NiGe2BSe4S2 in P-1, at 300 K | ML-r²SCAN | lattice thermal conductivity: 6 W m-1 K-1
Ga2(HPO3)3 in P63/m, at 300 K | ML-r²SCAN | lattice thermal conductivity: 3.2 W m-1 K-1